{"compound": "CsGdMgSe3", "space_group": "Cmcm, orthorhombic", "method": "ML-DFT-HSE06", "sub-bandgap reflectance": 0.132}